ML-r²SCAN gives the (01-11) surface of Sm3Mg2Co [P-3m1] a work function of 2.98 eV.
ML-r2SCAN+rVV10 predicts that amorphous Hf0.61Ta0.25Si0.14O2.125 (remark: a learned potential made the glass) has a Young modulus of 119 GPa.
ML-HSE06 + SOC predicts that Al0.3125Ga0.6875As/Si0.59375Ge0.40625 on GaAs(001) (remark: this method failed a lab check) has a VBM of Al0.3125Ga0.6875As relative to Si0.59375Ge0.40625 of -0.32 eV.
ML-r²SCAN predicts that Ca1 Pt2 [C2/m] has a shear modulus G of 49 GPa.
ML-r²SCAN gives the (10-11) surface of Ce3 Mg1 [R-3m] a work function of 3.07 eV.
ML-HSE06 + SOC predicts that ZnS0.4375Te0.5625/Al0.3125Ga0.6875As0.5625Sb0.4375 on a (001) In0.25Ga0.75As substrate (remark: this method failed a lab check) has a VBM of ZnS0.4375Te0.5625 relative to Al0.3125Ga0.6875As0.5625Sb0.4375 of -0.72 eV.
ML-r²SCAN gives Sc3MgP2 [Pnma] a shear modulus G of 56 GPa.
ML-r2SCAN+rVV10 predicts that C12H24Br2N6S3Zn [R3] has an estimated E_gap of 4.22 eV.